Neural-network predictions for real and hypothetical materials

Compound	Symmetry	System	Theory	Remark	Result
YAlAs2	P2_1/c	-	ML-r²SCAN+rVV10	-	hole effective mass m_h* 0.4 m₀
As impurity in Cu at T = 400 K	-	-	ML-DFT (r2SCAN)	-	free energy of grain boundary segregation -0.6 eV
Na4Zn4SiSn3Sb4	P-4m2	V_Sb center	ML-r²SCAN with HSE06 band edges	further charges may be stable	E(+1/0) - E_VBM 0.3 eV
PtAuZn2	P4/mmm	-	ML-DFT (r2SCAN)	-	E_form -0.4 eV per atom
amorphous Co65Zr35 oxide	-	-	ML-DFT (r2SCAN)	a learned potential made the glass	static relative permittivity 18
sodium tantalate (120) (orthorhombic perovskite type)–titanium(0001) interface	-	-	ML-r²SCAN+rVV10	this method failed a lab check	interface separation energy 2.5 J/m2
As impurity in Pd at T = 550 K	-	-	ML-DFT (r2SCAN)	-	free energy of grain boundary segregation -0.7 eV
YVO2(SeO3)2	P2_1/c	-	ML-DFT (r2SCAN)	-	static dielectric constant 10
CaLaTe	F-43m	(100) surface	ML-r²SCAN+rVV10	-	work function φ 2.7 eV
Hf10Zr3As2N6	P1	-	ML-DFT (r2SCAN)	-	incompressibility 188 GPa
In2TeO6	P321	Sn on In's site	ML-r²SCAN with HSE06 band edges	further charges may be stable	E(+1/0) - E_VBM 3.0 eV
amorphous Ga58Al35Ge7 oxide	-	-	ML-r²SCAN+rVV10	a learned potential made the glass	E-modulus 126 GPa